PdCu2Zn in P4/mmm was studied in ML-r2SCAN, where its elastic constant C33 equals 214 GPa.